Approximate values: calculated results with some random noise added.

Going by approximate DFT (r2SCAN), the lowest energy found at a separation of 4.56 Å relative to the nearest-neighbor pair (charge state -2) for the Ge-Mg pair (GeZr–MgZr) in m-ZrO2 should be about 0.11 eV.
At the approximate hybrid DFT (HSE06) level, the Eb (neutral defects, energy released on pairing) for Li on Al's site next to Ti on Al's site in wurtzite AlN (P63mc) is 3.37 eV.
[approximate hybrid DFT (HSE06)] The (1-/2-) level's depth below the conduction band minimum for Ba on Hf's site next to Ta on Hf's site in monoclinic HfO2 (P21/c) is about 0.72 eV.
According to approximate DFT (r2SCAN), the binding energy of the solute-vacancy pair (positive when bound) for Al migration by the vacancy mechanism in Ta (Im-3m, bcc, on Ta's site, paired with a vacancy of Ta) equals 0.34 eV.
Based on approximate r²SCAN with HSE06 band edges, the electron injection barrier for the diamond (111)/ZrOs2 interface (remark: this method failed its lab check) is estimated at about 4.13 eV.
When Ga on Al's site next to Ti on Al's site in alpha-Al2O3 (R-3c) is treated with approximate DFT (r2SCAN), the (1+/0) level relative to the valence band maximum is about 3.50 eV.
With approximate r²SCAN+rVV10 with HSE06 band edges, the VBO (GaS relative to MgAl2Se4) for monolayer MgAl2Se4 stacked on monolayer GaS (remark: this method failed a lab check: barrier for holes) is about -1.57 eV.
Applied to C on O's site next to Mg on In's site in bixbyite In2O3 (Ia-3) (remark: C_O–Mg_In(+3) has rearranged away from the named sites), approximate hybrid DFT (HSE06) gives the Eb (neutral defects, energy released on pairing) as 3.41 eV.
